Machine-learning estimates, not calculations

We ran ML-predicted r2SCAN+rVV10 on P4/mmm CoPt(100) on C2/m As2Te3(100) (remark: this method failed a lab check: work of separation) and found that its ideal work of separation is 2.4 J m⁻².

When Tc(0001)/B$_{13}$C$_2$(01$\bar{1}$5) is calculated with ML-predicted r2SCAN+rVV10, the ideal work of separation is 4.5 J m⁻².

We ran ML-predicted r2SCAN+rVV10 on P63/mmc VP(10-10) on I4/mcm KN3(001) (remark: this method failed a lab check: work of separation) and found that its ideal work of separation is 0.6 J m⁻².

We ran ML-predicted r2SCAN+rVV10 on Cu$_3$Ge(100)/Mo$_2$C(010) and found that its ideal work of separation is 3.8 J m⁻².

When BaCu$_4$S$_3$(011)/KHoS$_2$(10$\bar{1}$4) is calculated with ML-predicted r2SCAN+rVV10, the ideal work of separation is 0.9 J m⁻².

We ran ML-predicted r2SCAN+rVV10 on I4/mcm Ta5Si3(110) on I4/mcm Ta5Ge3(110) and found that its ideal work of separation is 6.1 J m⁻².

When P4/mmm TiAl(110) on Fm-3m VN(100) is calculated with ML-predicted r2SCAN+rVV10, the ideal work of separation is 3.3 J m⁻².

When WSi$_2$(001)/BaSe(100) is calculated with ML-predicted r2SCAN+rVV10 (remark: this method failed a lab check: work of separation), the ideal work of separation is 0.8 J m⁻².

When Ni$_3$C(01$\bar{1}$2)/TaRu(101) is calculated with ML-predicted r2SCAN+rVV10, the ideal work of separation is 4.7 J m⁻².

When W$_5$Si$_3$(110)/Mo$_3$Ga(110) is calculated with ML-predicted r2SCAN+rVV10, the ideal work of separation is 5.3 J m⁻².

We ran ML-predicted r2SCAN+rVV10 on C2/m TaSb2(20-1) on P3121 GeO2(01-11) (remark: this method failed a lab check: work of separation) and found that its ideal work of separation is 1.4 J m⁻².

When Al(110)/Cu$_2$GeSe$_3$(010) is calculated with ML-predicted r2SCAN+rVV10 (remark: this method failed a lab check: work of separation), the ideal work of separation is 1.3 J m⁻².

When Hf(10$\bar{1}$1)/cubic C(111) is calculated with ML-predicted r2SCAN+rVV10 (remark: this method failed a lab check: work of separation), the ideal work of separation is 5.7 J m⁻².

When Ta$_2$GaC(0001)/Rb$_2$SnCl$_6$(111) is calculated with ML-predicted r2SCAN+rVV10 (remark: this method failed a lab check: work of separation), the ideal work of separation is 1.7 J m⁻².

We ran ML-predicted r2SCAN+rVV10 on P-6m2 MoP(0001) on I4/mcm Ta2Si(211) and found that its ideal work of separation is 5 J m⁻².

When NiSb$_2$(010)/Mo(111) is calculated with ML-predicted r2SCAN+rVV10, the ideal work of separation is 2.9 J m⁻².

When IrO$_2$(110)/cubic GaN(100) is calculated with ML-predicted r2SCAN+rVV10 (remark: this method failed a lab check: work of separation), the ideal work of separation is 4.5 J m⁻².

We ran ML-predicted r2SCAN+rVV10 on IrGe$_4$(0001)/CoPt(101) and found that its ideal work of separation is 2.9 J m⁻².

When Pm-3m BaNbO3(110) on Fd-3m ScNi2(111) is calculated with ML-predicted r2SCAN+rVV10, the ideal work of separation is 2.1 J m⁻².

When SrNb$_4$O$_6$(001)/MgSb$_2$O$_6$(100) is calculated with ML-predicted r2SCAN+rVV10 (remark: this method failed a lab check: work of separation), the ideal work of separation is 2.1 J m⁻².

We ran ML-predicted r2SCAN+rVV10 on P6/mmm ZrB2(10-11) on P2/c ZnWO4(010) (remark: this method failed a lab check: work of separation) and found that its ideal work of separation is 1.4 J m⁻².

We ran ML-predicted r2SCAN+rVV10 on NaF(100)/SrO$_2$(001) and found that its ideal work of separation is 0.3 J m⁻².

When cubic ZnS(111)B/Ag$_3$PSe$_4$(010) is calculated with ML-predicted r2SCAN+rVV10, the ideal work of separation is 0.6 J m⁻².

We ran ML-predicted r2SCAN+rVV10 on Fm-3m Ac(111) on Fm-3m Rb2PtCl6(110) (remark: this method failed a lab check: work of separation) and found that its ideal work of separation is 2.3 J m⁻².